{"formula": "Lu2MgBeB7Ir7", "sg": "Pmmm", "xc": "ML-r2SCAN", "longitudinal speed of sound [km s⁻¹]": 5.3}